Provenance: each value below was estimated by a machine-learned model emulating the named method, and none was calculated or measured. Some random noise has been added.

System: the Te-on-Si substitution located at the Si(111)/Mg (hcp) boundary (remark: an idealized interface); functional: ML-r2SCAN; bulk-to-interface segregation energy: about -1.74 eV.
The short answer is that the ML-HSE06 pair dissociation energy (energy needed to split the neutral pair into isolated neutral defects) for Cl on the N sublattice immediately neighbouring Sc substituting for Ga in GaN (P63mc) is 1.2 eV.
For an extra Zr atom between lattice sites with the Ru_Ge substitutional defect as its nearest neighbour in SiGe, we find the ML-HSE06 defect-pair binding energy (all species neutral, positive for attraction) to be about 2.24 eV.
Here the bulk-to-interface transfer energy (dopant energy at the best interface site minus that in the semiconductor) for a single Mg atom replacing Ge at the boundary between Ge(110) and a film of TiN (remark: an idealized interface) is given by ML-r2SCAN as about -2.3 eV.
Evaluating the neutral-state binding energy for the nearest-neighbour pair of the vanadium interstitial and the Zn-on-Ge substitution in germanium with ML-HSE06 gives 1.61 eV.
The ML-r2SCAN data give the relaxed work of separation (impurity left on the energetically preferred surface) for Sn(100) deposited over H at 13.4 atoms per nm² on rock salt-type NbN(001) (remark: not checked against measurements) as 0.2 J/m2.
ML-HSE06 pair binding energy for germanium containing one W atom in place of a host Ge atom and the Pd-on-Ge substitution as nearest neighbours (remark: all defects neutral): 0.7 eV.
The ML-r2SCAN prediction for the segregation energy (energy change on moving the dopant from inside the semiconductor to its most stable interface site) of S occupying one Si site at the interface of Si(001) with an overlayer of amorphous Ho2Si2O7 (remark: an idealized interface; a learned potential made the glass) is -1.4 eV.
ML-r2SCAN | Ge substituting for Si at the Si(001) face beneath a layer of RhSb (remark: an idealized interface) | interface segregation energy (lowest-energy interface site minus semiconductor bulk site) | -0.2 eV
The ML-r2SCAN number for the best-site segregation energy (interface minus semiconductor interior) of an interface between Zr2Si (relaxed from COD 2310931) and Si(111) containing Au at an interstitial site (remark: an idealized interface) is -2.4 eV.
We consider a film of Pt(001) on Pd-ended delafossite-type PdCoO2(0001) with 4.9e14 B atoms per square centimetre at the interface (remark: this method has passed no lab check, and failed one on pairs that react), for which the ML-r2SCAN+rVV10 relaxed work of separation is 4.60 J/m².
For a pair of adjacent defects in CdTe (F-43m) comprising the Cd monovacancy and the Na-on-Cd substitution, the defect binding energy (pair and separate parts all uncharged, positive means bound) expected from ML-HSE06 is 0.24 eV.
We consider Pt on the Sn sublattice in the first coordination shell of Cd occupying one Sn site in litharge-type SnO, for which the ML-HSE06 binding energy (separated minus paired, all defects neutral) is 0.0 eV.
Using ML-r2SCAN, we find that the segregation energy (dopant energy at the best interface site minus that inside the semiconductor) for interstitial F where Gd5Si3 (relaxed from COD 1533596) meets Ge(111) (remark: an idealized interface) is -3.40 eV.
